Estimated by a model fitted to DFT

formula	method	remark	work of separation [J/m²]
P-3m1 Ag2F(10-10) on P2/c LuTaO4(11-1)	ML-estimated r2SCAN+rVV10	this method failed a lab check: work of separation	0.96
I41md NbP(001) on I-42d AgGaSe2(103)	ML-estimated r2SCAN+rVV10	this method failed a lab check: work of separation	2.63
Au (100) (Fm-3m)/Sc3InN (110) (Pm-3m) interface	ML-estimated r2SCAN+rVV10	-	3.01
Tc (10-10) (P6_3/mmc)/TiGa3 (112) (I4/mmm) interface	ML-estimated r2SCAN+rVV10	-	3.88
InP (110) (F-43m)/PbI2 (0001) (P6_3mc) [4H polytype] interface	ML-estimated r2SCAN+rVV10	-	0.19
Co2MnAl (111) (Fm-3m)/BaMg2Sb2 (0001) (P-3m1) interface	ML-estimated r2SCAN+rVV10	this method failed a lab check: work of separation	2.14
TiB (001) (Pnma)/CdZnTe2 (112) (P-4m2) [zincblende (110)] interface	ML-estimated r2SCAN+rVV10	this method failed a lab check: work of separation	2.03
SrTiO3 (100) (Pm-3m)/RuS2 (100) (Pa-3) interface	ML-estimated r2SCAN+rVV10	-	0.93
Cr (110) (Im-3m)/Fe3Al2Si4 (010) (Cmcm) interface	ML-estimated r2SCAN+rVV10	-	3.28
P4/nmm NdOCl(001) on Amm2 KNbO3(010)	ML-estimated r2SCAN+rVV10	-	0.94
Ti2AlC (0001) (P6_3/mmc)/Mo (111) (Im-3m) interface	ML-estimated r2SCAN+rVV10	-	4.15
K2Te (110) (Fm-3m)/NaLuS2 (10-14) (R-3m) interface	ML-estimated r2SCAN+rVV10	-	0.5
Ir4Si5 (001) (P2_1/m)/Y3Ge5 (011) (Fdd2) interface	ML-estimated r2SCAN+rVV10	-	2.56
Fm-3m TbAs(100) on Fm-3m CrN(100)	ML-estimated r2SCAN+rVV10	this method failed a lab check: work of separation	1.16
Im-3m Na(110) on 4H SiC(11-20)	ML-estimated r2SCAN+rVV10	this method failed a lab check: work of separation	1.18
Pd3Sn (111) (Pm-3m)/CsCl (110) (Pm-3m) interface	ML-estimated r2SCAN+rVV10	this method failed a lab check: work of separation	0.52
PaIr3 (100) (Pm-3m)/LiF (100) (Fm-3m) interface	ML-estimated r2SCAN+rVV10	this method failed a lab check: work of separation	0.74
FePt (100) (P4/mmm)/CuInSe2 (103) (I-42d) interface	ML-estimated r2SCAN+rVV10	this method failed a lab check: work of separation	2.22
ZrIr3 (100) (Pm-3m)/BaPd (111) (Cmcm) interface	ML-estimated r2SCAN+rVV10	-	2.85
Rh2P (111) (Fm-3m)/YSi2 (11-20) (P6/mmm) interface	ML-estimated r2SCAN+rVV10	-	2.95
BaTiO3 (100) (Amm2)/GeO2 (100) (P4_2/mnm) interface	ML-estimated r2SCAN+rVV10	-	1.05
LaMg (110) (Pm-3m)/CoGe2 (111) (Cmce) interface	ML-estimated r2SCAN+rVV10	-	2.57
NiAl (110) (Pm-3m)/V3Sb (100) (Pm-3n) interface	ML-estimated r2SCAN+rVV10	-	3.2
CuAlTe2 (110) (I-42d)/NbRuSb (110) (F-43m) interface	ML-estimated r2SCAN+rVV10	-	1.95
Hf3Si2 (110) (P4/mbm)/ScSi (010) (Cmcm) interface	ML-estimated r2SCAN+rVV10	-	2.88
PdSb2 (100) (Pa-3)/Ni2B (101) (I4/mcm) interface	ML-estimated r2SCAN+rVV10	-	2.21
I4/mmm Sr3Ti2O7(001) on P4/nmm LaCuOS(102)	ML-estimated r2SCAN+rVV10	-	1.04
Y3Ge5 (010) (Fdd2)/BaAl2Te4 (100) (P4/nbm) interface	ML-estimated r2SCAN+rVV10	this method failed a lab check: work of separation	0.52
NbTe2 (10-1) (C2/m)/PdSi (011) (Pnma) interface	ML-estimated r2SCAN+rVV10	-	0.74
Im-3m Cs(110) on F-43m BN(110)	ML-estimated r2SCAN+rVV10	this method failed a lab check: work of separation	0.84
Pm-3m HoHg(100) on P63mc CdSe(10-10)	ML-estimated r2SCAN+rVV10	this method failed a lab check: work of separation	1.85
Zr5Te4 (110) (I4/m)/W (100) (Im-3m) interface	ML-estimated r2SCAN+rVV10	-	2.64